README: all listed values are machine-learned estimates of what the stated method would give and should not be cited as calculations or measurements. Some random noise has been added.

Our estimated DFT-r2SCAN estimate of the segregation energy (best interface site versus semiconductor bulk, negative values favour pile-up) for an interface between Ti2AlC and SiGe (001) containing one molybdenum atom in an interstitial position (remark: an idealized interface) is -3.5 eV.
The value we adopt for the estimated DFT-HSE06 binding energy (isolated defects minus complex) for neutral defects of H on Si's site next to interstitial Fe in zinc-blende SiGe (F-43m, an ordered alloy) is 2.90 eV.
We report the estimated DFT-r2SCAN relaxed separation work for the interface between Mg (0001) and YOF (0001) containing 3.5e14 atoms/cm² of sulfur (remark: not checked against measurements) as 0.36 J m⁻².
Applied to In on Ge's site next to Zr on Ge's site in zinc-blende SiGe (F-43m, an ordered alloy), estimated DFT-HSE06 gives the pair binding energy (> 0 is attractive) for neutral pair from neutral constituents as 0.52 eV.
The estimated DFT-HSE06 number for the binding energy Eb (> 0 is attractive) for neutral pair from neutral constituents of a pair made of a sulfur interstitial and a boron interstitial in cadmium(II) telluride is about 3.3 eV.
The interfacial segregation energy (energy at the preferred interface site, taking the semiconductor interior as zero) that estimated DFT-r2SCAN assigns to the C_Si substitutional defect in the interfacial region of V3Si/Si (110) (remark: an idealized interface) is -0.43 eV.
Estimated r2SCAN+rVV10 relaxed separation energy per unit area for Co (0001) in contact with ThO2 (111) across an interface containing 2.1 chlorine atoms per square nanometre (remark: this method failed a lab check: a work of adhesion's change between two substrates): 0.5 J m⁻².
Method: estimated DFT-r2SCAN; property: interfacial work of separation; structure: Pt (001)/corundum-structured In2O3 (0001) with carbon at 0.85 monolayer coverage between film and substrate (remark: not checked against measurements); value: 1.0 J m⁻².
If you need the stepwise interstitial binding energy for interstitial zinc attached to the AlV complex in germanium (remark: all defects neutral), estimated DFT-HSE06 gives about 3.7 eV.
Note on a complex of tantalum in an interstitial position and a zinc substitutional on titanium (Ta_i–Zn_Ti) in anatase (titanium(IV) oxide): pair binding energy for neutral pair from neutral constituents (positive means attraction) with estimated DFT-HSE06 is 4.80 eV.
If estimated DFT-HSE06 is used for a Ta interstitial neighboring C incorporated on the O sublattice in cassiterite (tin(IV) oxide), the resulting E_b (neutral pair from neutral constituents, energy cost of separating the pair) is 4.29 eV.
For the attachment energy (one extra neutral interstitial joining a neutral cluster, positive if bound) of one lithium atom in an interstitial position trapped by a vacant site bordered by four Zn in substitutional positions in α-Ge, estimated DFT-HSE06 yields 1.35 eV.
